{"formula": "GdAsO4", "sg": "I41/amd", "xc": "ML-r²SCAN with spin–orbit coupling", "r2SCAN gap with the coupling [eV]": 4.83}
{"formula": "SrY4S7", "sg": "Pmn21, #31", "xc": "ML-r2SCAN", "largest shear thickness coupling k2 [%]": 2.8}
{"formula": "AuMo2Se4", "sg": "P42/m, #84", "xc": "ML-r²SCAN+rVV10", "absorption of a small sphere in water (400 to 700 nm) [μm²/μm³]": 7.58}
{"formula": "LaTa5Ga2", "sg": "Immm, #71", "xc": "ML-r2SCAN", "interband ε2 (3 eV)": 15.4}